Formula	Symmetry	Theory	Result
Y4Ir3Ag	P4/mmm	ML-DFT-r2SCAN	ω_p 4.50 eV
RuCoMn2	Fm-3m	ML-DFT-r2SCAN	formation energy per atom -0.09 eV per atom